Rough figures, taken from calculations and perturbed at random

With approximate HSE06, we obtain for the complex formed by zirconium on the hafnium site and titanium on the hafnium site in monoclinic hafnium oxide a transition level below conduction band (+1/0) of 5.33 eV.